Learned estimates of DFT results for known or invented materials (not calculations).

P$_2$Sb$_3$ (P$\bar{3}$m1, No. 164) was studied in ML-r2SCAN, where its shear modulus equals 21.6 GPa.

CaMgZn (P$\bar{6}$2m, No. 189) was studied in ML-r2SCAN, where its shear modulus equals 17.9 GPa.

Within ML-r2SCAN+rVV10, the GaSe monolayer/Hf (0001) interface is found to have a unrelaxed work of separation of 4.26 J/m².

Within ML-r2SCAN+rVV10 with HSE06 band edges, hexagonal NbN (10$\bar{1}$0)/ZnP$_2$ (001) (remark: this method failed a lab check) is found to have an electron barrier of 1.29 eV.

Cd2Ti3O8 (I41/a) was studied in ML-HSE06, on the structure from r2SCAN+U, where its electronic permittivity equals 4.81.

Within an ML model of the study of adsorption in HSE06 (starting from r2SCAN's structures), the (0001) surface of Cr3Mn2C4 (P63/mmc) is found to have an adsorption energy of H by HSE06 of -0.66 eV.

Within ML-r2SCAN+rVV10, ClF$_4$Rb$_5$ (C2/m, No. 12) is found to have a shear modulus of 11.9 GPa.

Within ML-PBE0, C$_{14}$H$_{10}$N$_4$O$_6$S (P$\bar{1}$, No. 2) is found to have an electronic permittivity of 3.03.

Be (0001) on a monoclinic BiVO$_4$ (010) substrate, coincidence cell 2 was studied in ML-r2SCAN+rVV10 (remark: this method failed a lab check), where its work of separation equals 1.37 J/m².

Within ML-r2SCAN+rVV10 with HSE06 band edges, monolayer GaSe on graphite (remark: this method failed a lab check) is found to have an electron barrier of 1.20 eV.

Se-As-Te-Sn glass (14 at.% As, 12 at.% Te and 3 at.% Sn, balance Se) was studied in ML-r2SCAN with HSE06's shift (remark: a learned potential made the glass; this method failed a lab check), where its predicted Tauc gap equals 1.18 eV.

Within ML-r2SCAN, As in Co at 450 K is found to have a free energy of segregation to grain boundaries of -0.60 eV.